non-crystalline Sn-In-Ti-O (cation ratio Sn:In:Ti = 44:39:17) was studied in ML-r2SCAN+rVV10 (remark: a learned potential made the glass), where its density equals 6.3 g/cm³.
non-crystalline Si32.2Ba5.2O48.1N14.4 was studied in ML-r2SCAN+rVV10 (remark: a learned potential made the glass), where its density equals 3.0 g/cm³.
non-crystalline Si22.5Ge11.4La4.2O37.1N24.7 was studied in ML-r2SCAN+rVV10 (remark: a learned potential made the glass), where its density equals 3.7 g/cm³.
Within ML-r2SCAN+rVV10, non-crystalline Al-Zr-Hf-O (cation ratio Al:Zr:Hf = 53:30:17) (remark: a learned potential made the glass) is found to have a density of 5.3 g/cm³.